Estimates for ideal, clean interfaces

[ML-estimated r2SCAN+rVV10] film of scandium diboride (11-20) on dicobalt boride (211): interfacial work of separation = 4.16 J m⁻²
[ML-estimated r2SCAN+rVV10] Pm-3m SrMg(111) on 4H SiC(0001)A (remark: this method failed a lab check: work of separation): interfacial work of separation = 3.18 J m⁻²
[ML-estimated r2SCAN+rVV10] film of copper(I) bromide (111)A on potassium tetrachloropalladate(II) (100): interfacial work of separation = 0.24 J m⁻²
[ML-estimated r2SCAN+rVV10] film of indium phosphate (011) on rhombohedral gallium oxide (01-12): interfacial work of separation = 1.32 J m⁻²
[ML-estimated r2SCAN+rVV10] film of aluminum phosphide (100) on aluminum fluoride (01-12): interfacial work of separation = 0.62 J m⁻²
[ML-estimated r2SCAN+rVV10] I4/mmm Y2BiO2(101) on Cmcm TaB(010): interfacial work of separation = 2.32 J m⁻²
[ML-estimated r2SCAN+rVV10] film of chromium(110) on copper(100): interfacial work of separation = 3.93 J m⁻²
[ML-estimated r2SCAN+rVV10] film of iridium monosilicide (011) on thallium antimony telluride (11-20) (remark: this method failed a lab check: work of separation): interfacial work of separation = 1.07 J m⁻²
[ML-estimated r2SCAN+rVV10] film of TbMg(110) on platinum(110): interfacial work of separation = 5.04 J m⁻²
[ML-estimated r2SCAN+rVV10] film of zinc indium selenide (100) on lanthanum fluorosulfide (001): interfacial work of separation = 0.29 J m⁻²
[ML-estimated r2SCAN+rVV10] Pm-3m HoMg(110) on R-3c LaAlO3(10-14) (remark: this method failed a lab check: work of separation): interfacial work of separation = 2.44 J m⁻²
[ML-estimated r2SCAN+rVV10] film of hafnium diselenide (0001) on barium hydride (100): interfacial work of separation = 0.41 J m⁻²
[ML-estimated r2SCAN+rVV10] I-42d ZnGeAs2(100) on P-43m Cu3NbSe4(100): interfacial work of separation = 0.62 J m⁻²
[ML-estimated r2SCAN+rVV10] Fm-3m KF(100) on Cmcm La3TaO7(001): interfacial work of separation = 0.84 J m⁻²
[ML-estimated r2SCAN+rVV10] film of palladium diselenide (001) on lanthanum fluorosulfide (001): interfacial work of separation = 0.56 J m⁻²
[ML-estimated r2SCAN+rVV10] film of yttrium dihydride (110) on monoclinic bismuth vanadate (010) (remark: this method failed a lab check: work of separation): interfacial work of separation = 2 J m⁻²